Estimates for ideal, clean interfaces

{"compound": "TiSi2(001) [Fddd] on top of Ta2N(0001)", "method": "ML-predicted r2SCAN+rVV10", "work of interfacial separation [J/m²]": 4.88}
{"compound": "NaInS2(10-11) on top of MgCN2(11-20)", "method": "ML-predicted r2SCAN+rVV10", "work of interfacial separation [J/m²]": 0.43}
{"compound": "Ni3Si(110) on top of TiRu(110)", "method": "ML-predicted r2SCAN+rVV10", "work of interfacial separation [J/m²]": 4.95}
{"compound": "TiAl(101)/Ti-terminated Ti2SC(0001) interface", "method": "ML-predicted r2SCAN+rVV10", "remark": "this method has passed no lab check, and failed one on pairs that react", "work of separation (WoS) [J/m²]": 3.9}
{"compound": "Fm-3m TaC(100) on Pm-3m ErMg(110)", "method": "ML-predicted r2SCAN+rVV10", "work of interfacial separation [J/m²]": 2.68}
{"compound": "AuSn(10-11) on top of Pt2Ge(10-10)", "method": "ML-predicted r2SCAN+rVV10", "work of interfacial separation [J/m²]": 2.23}
{"compound": "Cu3Al(001) on top of cubic C(111)", "method": "ML-predicted r2SCAN+rVV10", "remark": "this method failed a lab check: work of separation", "work of interfacial separation [J/m²]": 4.37}
{"compound": "Ba3SnO(111) on top of LuTaO4(010)", "method": "ML-predicted r2SCAN+rVV10", "remark": "this method failed a lab check: work of separation", "work of interfacial separation [J/m²]": 1.05}
{"compound": "Ti3O(0001) on top of Ni(111)", "method": "ML-predicted r2SCAN+rVV10", "work of interfacial separation [J/m²]": 5.63}
{"compound": "Pt2Ge(10-10) on top of NbAs(001)", "method": "ML-predicted r2SCAN+rVV10", "work of interfacial separation [J/m²]": 4.35}
{"compound": "R3m Sb2TeSe2(0001) on F-43m CdS(111)A", "method": "ML-predicted r2SCAN+rVV10", "work of interfacial separation [J/m²]": 0.28}
{"compound": "BaMoO3(110) on top of ZrC(100)", "method": "ML-predicted r2SCAN+rVV10", "work of interfacial separation [J/m²]": 1.52}
{"compound": "Ni(001) on C-ended W2C(110) (ζ-Fe2N structure)", "method": "ML-predicted r2SCAN+rVV10", "remark": "this method has passed no lab check, and failed one on pairs that react", "work of separation (WoS) [J/m²]": 3.78}
{"compound": "Ta2B(101) on top of Pd(110)", "method": "ML-predicted r2SCAN+rVV10", "work of interfacial separation [J/m²]": 6.15}
{"compound": "Ag3Sn(001) on top of VIr3(100)", "method": "ML-predicted r2SCAN+rVV10", "work of interfacial separation [J/m²]": 3.44}
{"compound": "LaCuOS(101) on top of BaMg2P2(0001)", "method": "ML-predicted r2SCAN+rVV10", "work of interfacial separation [J/m²]": 1.02}